CuYTe4 (C2/m) by ML-r2SCAN+rVV10 → log moment slope with log volume 1.05
As2Ni8Si (C2/m, #12) by ML-r2SCAN → log moment slope with log volume 5.49
O6PtRuSb (P-3, #147) by ML-r2SCAN+U → log moment slope with log volume 0.43
Cl2CuH4N2Si8Te4 (C2/m, #12) by ML-r2SCAN+rVV10 → log moment slope with log volume 0.16
Al2CoO8Te (Cmmm, #65) by ML-r2SCAN+U → log moment slope with log volume 1.30
Ba3Co6Pt11 (C2/m, #12) by ML-r2SCAN+rVV10 → log moment slope with log volume 0.40
O12RuV3 (P4/mmm, #123) by ML-r2SCAN → log moment slope with log volume 0.50
GdPt4B4 (P42/nmc) by ML-r2SCAN → log moment slope with log volume 0.02
MnScO3 (P21/m) by ML-r2SCAN+U → log moment slope with log volume 0.24
AlCo6Ga5 (Cmmm, #65) by ML-r2SCAN → log moment slope with log volume 3.19
NiSc7V12 (R-3, #148) by ML-r2SCAN+rVV10 → log moment slope with log volume 4.33
ScOs4Si2 (P42/mnm) by ML-r2SCAN → log moment slope with log volume 4.96
Co4Ga3Ge (Pmmm, #47) by ML-r2SCAN → log moment slope with log volume 1.87
CrS6Sc3 (R-3, #148) by ML-r2SCAN+U → log moment slope with log volume 0.36
Ir2Ni7 (P-31m, #162) by ML-r2SCAN → log moment slope with log volume 1.34
AsMnO12Ru2Sr2 (P4/mmm, #123) by ML-r2SCAN+U → log moment slope with log volume 0.36
Ge2Li6MnO12Sn (Cc, #9) by ML-r2SCAN+U → log moment slope with log volume 0.28
Ti12Mn3Ga5Sn2Au10 (P3m1) by ML-r2SCAN → log moment slope with log volume 1.54
MnCo2Ga8 (Cmmm) by ML-r2SCAN → log moment slope with log volume 1.78
FeIrPtRe7Zr (Imma, #74) by ML-r2SCAN → log moment slope with log volume 1.64
F7Fr2KMn2 (I4/mmm, #139) by ML-r2SCAN+U → log moment slope with log volume 0.04
LaIrPd (Imma) by ML-r2SCAN → log moment slope with log volume 5.39
Mo2O5Zn (P3m1, #156) by ML-r2SCAN+U → log moment slope with log volume 0.40
CuNiPd16 (Ama2, #40) by ML-r2SCAN → log moment slope with log volume 0.57
CuTiO3 (copper(II) titanate) (P1, #1) by ML-r2SCAN+U → log moment slope with log volume 0.17
CrLuNiO4 (Imma, #74) by ML-r2SCAN+U → log moment slope with log volume 0.22
melilite CoGe2O7Sr2 by ML-r2SCAN+U → log moment slope with log volume 0.01
MnPdPtV (Pmmm, #47) by ML-r2SCAN → log moment slope with log volume 0.81
Fe9Ge2Ru12Sn (P6/mmm, #191) by ML-r2SCAN → log moment slope with log volume 0.81
C2H8Mn3O10S2 (P21/c, #14) by ML-r2SCAN+rVV10 → log moment slope with log volume 0.04
LaMo2O7(O3) (P21/m) by ML-r2SCAN+rVV10 → log moment slope with log volume 0.06
AlCo2ScY (Imm2, #44) by ML-r2SCAN → log moment slope with log volume 3.30